Surrogate-model predictions

rhombohedral LaAlO3 [R-3c], single Cd atom replacing Al and the As-on-La substitution side by side | ML-HSE06 (remark: shallow levels aren't counted) | energy of the -3/-5 transition above the valence band top 5.1 eV
zincite (ZnO), La_Zn substitution next to a vacancy on the oxygen site | ML-estimated HSE06 | binding energy (positive if they attract) (La_Zn(+1) + v_O(+2) → La_Zn–v_O(+3)) -0.74 eV
4H-SiC, one Ag atom in place of a host C atom with the Ge_Si substitutional defect as its nearest neighbour | ML-estimated HSE06 (remark: shallow levels aren't counted) | transition level above valence band (0/-1) 1.44 eV
TiO2, mobile interstitial Y [+3], rutile | ML-predicted r2SCAN | hopping barrier for long-range diffusion 1.46 eV
ferroelectric orthorhombic HfO2, nearest-neighbor pair of a La atom occupying a Hf site and substitutional As on the O sublattice | ML-predicted HSE06 | binding energy with the Fermi level at the conduction band's bottom -0.08 eV
HfSiO4 [I41/amd], substitutional In on the Si site in the first coordination shell of the N-on-O substitution | ML-predicted HSE06 | binding energy (positive if they attract) (between neutral defects) 1.8 eV
silicon, Pd replacing a Si atom next to a Fe_i interstitial | surrogate HSE06 | binding energy when E_F lies at the conduction band's bottom 0.88 eV
germanium, interstitial F beside substitutional Sn on the Ge sublattice | surrogate HSE06 | binding energy (positive if they attract) (Sn_Ge(0) + F_i(-1) → Sn_Ge–F_i(-1)) -0.01 eV
β-Ga2O3, Ti_Ga-H_i pair | ML-predicted HSE06 | binding energy, neutral complex from neutral partners 0.02 eV
wurtzite AlN, substitutional Fe on the Al sublattice beside C in place of one N atom | estimated HSE06 (remark: shallow levels aren't counted) | 0/-1 level, VBM-referenced 2.21 eV
zinc-blende GaAs, extra Ni atom between lattice sites and the Ga_As substitutional defect on neighbouring sites | ML-HSE06 | binding energy (positive if they attract) (between neutral defects) 1.06 eV
monoclinic ZrO2, Li interstitial as a nearest neighbour of one Mg atom in place of a host Zr atom | estimated HSE06 (remark: shallow levels aren't counted) | transition level above valence band (+1/-1) 1.08 eV